Estimates for ideal, clean interfaces

Formula; Method; Remark; Work of interfacial separation [J m⁻²]
orthorhombic SrNbO3(010)/cubic AlP(100) interface; estimated r2SCAN+rVV10; this method failed a lab check: work of separation; 2.1
P6/mmm TaB2(10-11) on R-3c Ga2O3(0001); estimated r2SCAN+rVV10; this method failed a lab check: work of separation; 1.3
cubic VH2(110)/orthorhombic Mo2C(010) interface; estimated r2SCAN+rVV10; -; 4.1
hexagonal Ho(0001)/orthorhombic Ir2Si(010) interface; estimated r2SCAN+rVV10; -; 4.4
cubic CdTe(111)B/rhombohedral Sr3P2O8(0001) interface; estimated r2SCAN+rVV10; -; 0.5
cubic LaZn(110)/hexagonal Ru(10-10) interface; estimated r2SCAN+rVV10; -; 3.7
orthorhombic YSi(010)/cubic YPt3(110) interface; estimated r2SCAN+rVV10; -; 4.5
hexagonal C(0001)/cubic CdSe(110) interface; estimated r2SCAN+rVV10; this method failed a lab check: work of separation; 0.3
Fd-3m YPt2(100) on Fd-3m LaPt2(100); estimated r2SCAN+rVV10; -; 4
fcc Ni(110)/orthorhombic Si2N2O(110) interface; estimated r2SCAN+rVV10; this method failed a lab check: work of separation; 2.2
cubic ZrRu(110)/orthorhombic CaZrO3(100) interface; estimated r2SCAN+rVV10; this method failed a lab check: work of separation; 2.2
Pm-3m FeRh(111) on P63/mmc Ru(0001); estimated r2SCAN+rVV10; -; 4.2
tetragonal NbP(001)/β′-TaRu(101) interface; estimated r2SCAN+rVV10; -; 4.3
hexagonal Pt2Ge(10-10)/cubic TmAu(100) interface; estimated r2SCAN+rVV10; -; 4.1
cubic Ir(111)/tetragonal TaAs(103) interface; estimated r2SCAN+rVV10; -; 3.4
tetragonal MoSi2(101)/orthorhombic Sr2Si(010) interface; estimated r2SCAN+rVV10; this method failed a lab check: work of separation; 2.1